Calculated results with some random noise added

With approximate HSE06, we obtain for the O vacancy in the first coordination shell of an empty O lattice site in polar orthorhombic HfO2 a ε(+2/+1) referenced to the valence band edge of 3.85 eV.